A fitted model's guesses.

Within ML-r2SCANh, Zr<sub>2</sub>HfGe<sub>3</sub>O<sub>12</sub> [C2/m] (remark: without LO-TO splitting) is found to have a highest optical phonon frequency at Γ of 886 cm-1.
Within ML-r2SCAN+rVV10, Cu<sub>2</sub>SrGeS<sub>4</sub>(001) [I-42m] is found to have an E<sub>vac</sub> − E<sub>VBM</sub> of 5.4 eV.
the HfSiTe homobilayer was studied in ML-r2SCAN+rVV10 (remark: this method failed a lab check), where its work of separation W<sub>sep</sub> equals 0.44 J m⁻².
Within ML-r²SCAN, YbAl2Si2 [P-3m1] is found to have a shear modulus of 48 GPa.
Within ML-r2SCAN+rVV10 with HSE06 band edges, Cmcm SrSn(010) on P63mc BeO(10-10) (remark: this method failed a lab check) is found to have an electron injection barrier of 3.4 eV.
Within ML-r2SCAN with HSE06 band edges, a MgIr<sub>2</sub>/germanium(110) stack (remark: this method failed a lab check) is found to have an electron injection barrier of 0.6 eV.
the ruthenium aluminide (110)–silicon carbide (110) (zinc blende type) interface was studied in ML-r2SCAN+rVV10 with HSE06 band edges, where its electron injection barrier equals 0.7 eV.
Within ML-r2SCAN+rVV10, amorphous Y–Ti–La–O (18.1 at.% Y, 11 at.% Ti, 8.7 at.% La and 62.2 at.% O) (remark: a learned potential made the glass) is found to have a ρ of 5.2 g/cc.
a titanium phosphide/gallium phosphide (110) stack was studied in ML-r²SCAN, where its areal energy density of the interface equals 1.3 J m⁻².
hexagonal yttrium disilicide (11-20)/molybdenum(100) was studied in ML-r2SCAN+rVV10 (remark: this method failed a lab check), where its W<sub>sep</sub> equals 4.0 J m⁻².
Within ML-r²SCAN, Ag<sub>2</sub>IrLa<sub>4</sub> [P-3m1] is found to have an estimated VBM–CBM gap of 0.0 eV.
Within an ML model of a dielectric-dependent hybrid+SOC, β-In0.25Ga1.75O3/β-Al0.75Ga1.25O3 on β-AlGaO3(−201) (remark: this method failed a lab check) is found to have a conduction band lineup (β-Al<sub>0.75</sub>Ga<sub>1.25</sub>O<sub>3</sub> measured from β-In<sub>0.25</sub>Ga<sub>1.75</sub>O<sub>3</sub>) of 0.7 eV.